formula; symmetry; method; calculated density [g/cm³]
Cs₂Hf₁₁TaNi₆Se₂; I4/mmm, no. 139; ML-r2SCAN+rVV10; 10.4